Estimates, from a fitted model

compound | ML-estimated energy of formation [eV/atom]
TlSb₃Cl₁₈: -0.80
YNaK₂Cl₆: -2.43
Li₈GeTe₆: -0.92
MgK: 0.04
SnBi2: -0.03
ZnTi: -0.23
Cr₃V₃Ge₄Se₁₇S₉: -0.50
Cs₃Bi₀.₇₇Sb₁.₂₃Br₉: -1.31